Note: every value here is a machine-learned estimate of the named method's result; none was calculated or measured. Some random noise has been added.

Property: work of separation (relaxed, with the impurity staying on whichever surface gives the lower energy); system: the In(101)-on-NiSi2(110) (fluorite structure) interface carrying 2/3 ML of S (remark: this method has passed no lab check, and failed one on pairs that react); surrogate r2SCAN+rVV10 value: 1.1 J/m².
In surrogate HSE06, the pair stabilization energy (energy saved by combining two neutral defects into a neutral complex) associated with the 1NN complex of Pt at an interstitial site with the Zr_Ge substitutional defect in SiGe, ordered as zinc blende (the real alloy is random) is 3.12 eV.
Going by surrogate HSE06, the pair stabilization energy (energy saved by combining two neutral defects into a neutral complex) for the nearest-neighbour configuration of Ga at a site normally held by In and substitutional N on the P site in zinc-blende InP should be -0.06 eV.
The surrogate HSE06 data give the interstitial trapping energy for a vacancy decorated with two Ge on adjacent substitutional sites in Si after capturing one Sc atom in an interstitial position (remark: all defects neutral) as 3.32 eV.
The surrogate r2SCAN data give the segregation energy (final minus initial energy as the dopant leaves the semiconductor interior for the best interface site) for one Ru atom in an interstitial position at the junction of ZrC and Si(111) (remark: an idealized interface) as about -2.40 eV.
Entry for Ru(0001)/fluorite-type CaF2(111) with 11.2 atoms of N per square nanometre between film and substrate (remark: not checked against measurements): surrogate r2SCAN impurity-modified work of separation = 0.13 J/m².
According to surrogate r2SCAN, the film-substrate work of separation (including relaxation, with the impurity remaining on the surface where it is more stable) for B-type pentoxide-type Ta2O5(111) coated with Ir(111), with 10.0 atoms of P per square nanometre at the boundary (remark: not checked against measurements) equals 0.0 J/m².
Here the dopant segregation energy for the Ru interstitial at the buried interface of NbB-covered Ge(111) (remark: an idealized interface) is given by surrogate r2SCAN as -2.43 eV.
Within surrogate r2SCAN+rVV10, the relaxed separation energy per unit area for a film of Pd(111) on polar orthorhombic hafnia-type HfO2(210) with 11.4 H atoms per square nanometre at the interface (remark: this method failed a lab check: a work of adhesion's change between two substrates) comes to 1.0 J/m2.
[surrogate HSE06] The pairwise binding energy for SiGe, ordered as zinc blende (the real alloy is random) with Mg substituting for Si sitting right next to one Pd atom in place of a host Si atom (remark: all defects neutral) is 0.1 eV.
Estimated interfacial work of separation for the NiAl(110)/C40-type VSi2(11-21) interface with N at 11.4 atoms per nm² (remark: not checked against measurements) (surrogate r2SCAN): 0.8 J/m2.
